According to ML-DFT-r2SCAN, the Vac_Rh⁰ defect in LaRh₃Si₂ (space group P6/mmm, hexagonal) (Rh-rich growth conditions) has a formation energy of 2.5 eV.
At the ML-r2SCAN+rVV10 with HSE06 band edges level, silica(110) (I4̄2d)/tantalum pentoxide (110) shows a valence-band offset (SiO₂ minus Ta₂O₅) of -1.0 eV.